Formula, Space group, Functional, Result
Ti3Cr10Ge9N24, Pm, ML-r2SCAN, average linear thermal expansion coefficient at 300 K 5.3 ×10⁻⁶ K⁻¹
trigonal Mn3CoAs4, P-3m1, ML-r2SCAN+rVV10, average linear thermal expansion coefficient at 300 K 14.2 ×10⁻⁶ K⁻¹
Hf2GeSb3, P-4m2, "ML-r2SCAN, quasi-harmonic to first order", mean linear thermal expansion coefficient at 300 K from r2SCAN 10.8 ×10⁻⁶ K⁻¹
orthorhombic MgRh2O4, Pnma, "ML-r2SCAN, quasi-harmonic to first order", mean linear thermal expansion coefficient at 300 K from r2SCAN 8.1 ×10⁻⁶ K⁻¹
orthorhombic Th2ZrPtSn2, Immm, "ML-r2SCAN, quasi-harmonic to first order", mean linear thermal expansion coefficient at 300 K from r2SCAN 8.7 ×10⁻⁶ K⁻¹
rhombohedral ScAlSe3, R3m, ML-r2SCAN+rVV10, average linear thermal expansion coefficient at 300 K 8.8 ×10⁻⁶ K⁻¹
orthorhombic Bi4Pd8O9, Imm2, "ML-r2SCAN, quasi-harmonic to first order", mean linear thermal expansion coefficient at 300 K from r2SCAN 6.7 ×10⁻⁶ K⁻¹
rhombohedral Sr3Tb4O9, R3, ML-r2SCAN, average linear thermal expansion coefficient at 300 K 7.7 ×10⁻⁶ K⁻¹
cubic La2MgNi11O, I-43m, "ML-r2SCAN, quasi-harmonic to first order", mean linear thermal expansion coefficient at 300 K from r2SCAN 11.5 ×10⁻⁶ K⁻¹
MgSnP2, I-42d, ML-r2SCAN, average linear thermal expansion coefficient at 300 K 4.5 ×10⁻⁶ K⁻¹
cubic ScSrMn3Fe, P2_13, "ML-r2SCAN, quasi-harmonic to first order", mean linear thermal expansion coefficient at 300 K from r2SCAN 14.6 ×10⁻⁶ K⁻¹
rhombohedral AgScO2, R-3m, ML-r2SCAN, average linear thermal expansion coefficient at 300 K 5.6 ×10⁻⁶ K⁻¹
orthorhombic ordered Ba0.5Sr0.5MoO3, Cmmm, ML-r2SCAN, average linear thermal expansion coefficient at 300 K 7.9 ×10⁻⁶ K⁻¹
cubic Th3SnGe, Pm-3m, "ML-r2SCAN, quasi-harmonic to first order", mean linear thermal expansion coefficient at 300 K from r2SCAN 8.6 ×10⁻⁶ K⁻¹
monoclinic TlV4O10, C2/m, "ML-r2SCAN, quasi-harmonic to first order", mean linear thermal expansion coefficient at 300 K from r2SCAN 8.3 ×10⁻⁶ K⁻¹
triclinic ordered PbZr0.25Hf0.75O3, P1, ML-r2SCAN, average linear thermal expansion coefficient at 300 K 5.4 ×10⁻⁶ K⁻¹
PmN, Fm-3m, ML-r2SCAN, average linear thermal expansion coefficient at 300 K 10.0 ×10⁻⁶ K⁻¹
rhombohedral Au8C3N4, R-3m, ML-r2SCAN, average linear thermal expansion coefficient at 300 K 7.0 ×10⁻⁶ K⁻¹
orthorhombic Mn3TeS2, Ibam, ML-r2SCAN+rVV10, average linear thermal expansion coefficient at 300 K 6.6 ×10⁻⁶ K⁻¹
orthorhombic Ag4Zn, Pnma, "ML-r2SCAN, quasi-harmonic to first order", mean linear thermal expansion coefficient at 300 K from r2SCAN 21.5 ×10⁻⁶ K⁻¹
rhombohedral Ba3Lu4O9, R-3, ML-r2SCAN, average linear thermal expansion coefficient at 300 K 9.3 ×10⁻⁶ K⁻¹
holmium stannate pyrochlore, -, ML-r2SCAN, average linear thermal expansion coefficient at 300 K 8.5 ×10⁻⁶ K⁻¹
cubic Y3SN, Pm-3m, "ML-r2SCAN, quasi-harmonic to first order", mean linear thermal expansion coefficient at 300 K from r2SCAN 11.0 ×10⁻⁶ K⁻¹
rhombohedral NaErS2, R-3m, "ML-r2SCAN+rVV10, quasi-harmonic to first order", mean linear thermal expansion coefficient at 300 K from r2SCAN 16.3 ×10⁻⁶ K⁻¹